{"formula": "NaLi15O8", "sg": "R3m", "xc": "ML-r2SCAN", "remark": "without LO-TO splitting", "top optical phonon [cm-1]": 721}
{"formula": "Al4RuY2Ge2", "sg": "I4/mmm, No. 139", "xc": "ML-r2SCAN", "bulk modulus [GPa]": 97}
{"formula": "InTe", "sg": "R-3m, No. 166", "case": "N substitutional on Te (N(Te))", "xc": "ML-DD-RSH-CAM", "remark": "further charges may be stable", "transition level above valence band (0/-1) [eV]": 0.1}
{"formula": "P63/mmc BN(0001) on Fm-3m K2S(111)", "xc": "ML-r2SCAN+rVV10 with HSE06 band edges", "valence offset (film less substrate) [eV]": -2.7}
{"formula": "Sr2TeSe5", "sg": "P21212, No. 18", "xc": "ML-r2SCAN+rVV10", "hole mass [m_e]": 0.9}
{"formula": "ZnMg9Cr2", "sg": "P4/mmm, No. 123", "xc": "ML-r2SCAN", "estimated band gap [eV]": 0.0}
{"formula": "KPSe2O8", "sg": "C2/m, No. 12", "xc": "ML-r2SCAN+U", "energy of formation [eV/atom]": -1.4}
{"formula": "SnPbO3(0001) surface", "sg": "R-3, No. 148", "xc": "ML-r2SCAN+rVV10", "ionization energy [eV]": 5.2}
{"formula": "AlGa3N4", "sg": "P-43m, No. 215", "case": "N vacancy (V(N))", "xc": "ML-HSE06", "remark": "further charges may be stable", "transition level above valence band (+1/0) [eV]": 3.3}
{"formula": "Rb3Ta3O12B2", "sg": "P-62m, No. 189", "xc": "ML-r2SCAN", "mean lattice thermal conductivity with one isotope of each element at 300 K by the Boltzmann equation in r2SCAN [W/(m K)]": 2.4}
{"formula": "amorphous Si0.58Al0.15B0.14Sr0.13O1.43N0.2", "xc": "ML-r2SCAN", "remark": "a learned potential made the glass", "static dielectric constant": 6.1}
{"formula": "HPaN2", "sg": "I41/amd, No. 141", "xc": "ML-r2SCAN", "energy of formation [eV/atom]": -1.3}